Machine-learning estimates, not calculations

LaGa2(10-12)/NbPd3(001) interface / ML-r2SCAN+rVV10 / work of separation: 2.94 J/m²
fcc Co(111)/Ru2Si(010) interface / ML-r2SCAN+rVV10 / work of separation: 4.49 J/m²